Surrogate-model predictions

Task: estimate the ML-estimated HSE06 result for W on Hf's site next to interstitial Be in polar orthorhombic HfO2.
Answer: binding energy (positive if they attract) (W_Hf(0) + Be_i(0) → W_Hf–Be_i(0)) 0.64 eV

Task: estimate the estimated r2SCAN result for Sn on interstitial sites, q = +1 in CdTe (zinc-blende).
Answer: long-range migration barrier 0.67 eV

Q: What does surrogate HSE06 give for the Al_Si-Cl_i pair in diamond cubic Si?
A: The binding energy (positive if they attract) (Al_Si(-1) + Cl_i(+1) → Al_Si–Cl_i(0)) is 1 eV.

Task: estimate the surrogate HSE06 result for Na on B's site next to P on N's site in bulk hexagonal BN.
Answer: binding energy of the neutral pair 3.04 eV

Q: What does ML-HSE06 give for the Al_C-Mg_C pair in 4H-SiC?
A: The stabilization energy of the pair in Al_C(-1) + Mg_C(-1) → Al_C–Mg_C(-2) is 0.24 eV.

Q: What does ML-predicted HSE06 give for Ag in place of one Al atom paired with an O vacancy in α-Al2O3 (remark: shallow levels aren't counted)?
A: The ε(+1/0) − E_V is 1.17 eV.

Q: What does estimated HSE06 give for B on Zr's site next to Nb on Zr's site in baddeleyite (ZrO2)?
A: The binding energy for B_Zr(+2) + Nb_Zr(+1) → B_Zr–Nb_Zr(+3) is 0.02 eV.

Task: estimate the ML-HSE06 result for the V_Te-C_i pair in zinc-blende ZnTe.
Answer: pair binding energy (v_Te(0) + C_i(0) → v_Te–C_i(0)) 1.93 eV

Q: What does ML-HSE06 give for one O atom in an interstitial position in the first coordination shell of the Co-on-C substitution in C (Fd-3m)?
A: The binding energy (positive if they attract) (Fermi level at mid-gap) is 2.13 eV.

Task: estimate the ML-HSE06 result for the Cu_Hf-Nb_Hf complex in hafnon, HfSiO4 (remark: shallow levels aren't counted).
Answer: transition level above valence band (0/-1) 1.71 eV

Q: What does surrogate HSE06 give for Mg on the Sn sublattice as a nearest neighbour of one Br atom in place of a host O atom in litharge-type SnO?
A: The binding energy, neutral complex from neutral partners is 0.49 eV.

Task: estimate the ML-HSE06 result for the Zr_Al-Ni_i complex in wurtzite AlN.
Answer: binding energy of the complex formed via Zr_Al(+1) + Ni_i(0) → Zr_Al–Ni_i(+1) 0.4 eV